Crystal & Space group & Theory & Volume per atom [Å³/atom] \\
\hline
Co$_7$Ge$_2$Zn$_6$ & Fd$\bar{3}$m & ML-DFT-r2SCAN & 12.0 \\
Hf$_2$S$_5$ & P2$_1$/m & ML-DFT-r2SCAN & 21.1 \\
Cd$_{10}$InNb$_5$O$_{24}$ & P1 & ML-DFT-r2SCAN & 12.6 \\
Bi$_2$Li$_4$STh & R$\bar{3}$m & ML-r2SCAN+rVV10 & 22.8 \\
Ir$_8$TiY$_3$ & R3m & ML-DFT-r2SCAN & 17.1 \\
CaY7Nb4AlRh5 & Amm2 & ML-DFT-r2SCAN & 22.0 \\
Pd$_2$Ru$_5$Sc$_2$Sn & P4/mbm & ML-DFT-r2SCAN & 15.8 \\
Ag$_3$LiSb$_4$Se$_8$ & R3m & ML-r2SCAN+rVV10 & 24.5 \\
Dy$_3$Er$_3$Se$_{17}$Te$_4$W$_6$ & C2 & ML-r2SCAN+rVV10 & 24.0 \\
Br$_{10}$Li$_2$PuRb$_3$ & P$\bar{1}$ & ML-r2SCAN+rVV10 & 32.8 \\
Ni2YTaO6 & P21/m & ML-DFT-HSE06 & 11.0 \\
BeMnRh$_2$ & I4/mmm & ML-DFT-r2SCAN & 12.2 \\